Learned estimates of DFT results for known or invented materials.

[ML-r2SCAN+rVV10] Ta0.87La0.13O2.37 glass (remark: a learned potential made the glass): formation energy = -3.13 eV/atom
[ML-r2SCAN+rVV10] B2O3/Al2O3-doped SiO2 glass (12.9 mol% B2O3 and 4.7 mol% Al2O3) (remark: a learned potential made the glass): formation energy = -2.89 eV/atom
[ML-r2SCAN+rVV10] Nb2O5-Y2O3 glass (36 mol% Y2O3, balance Nb2O5) (remark: a learned potential made the glass): formation energy = -3.22 eV/atom
[ML-r2SCAN+rVV10] amorphous Se55Nb28Ge10Ta7 oxide (remark: a learned potential made the glass): formation energy = -1.83 eV/atom
[ML-r2SCAN] glassy Co22Cu9Ti12Zr57 (remark: a learned potential made the glass): formation energy = -0.03 eV/atom
[ML-r2SCAN+rVV10] TeO2-BaO-GeO2 glass (37 mol% BaO and 16 mol% GeO2, balance TeO2) (remark: a learned potential made the glass): formation energy = -1.94 eV/atom
[ML-r2SCAN+rVV10] SnO2-Al2O3-ZnO-Ga2O3 glass (18.2 mol% Al2O3, 7.3 mol% ZnO and 3 mol% Ga2O3, balance SnO2) (remark: a learned potential made the glass): formation energy = -2.14 eV/atom
[ML-r2SCAN] amorphous Fe57Hf34Mg9 (remark: a learned potential made the glass): formation energy = 0.05 eV/atom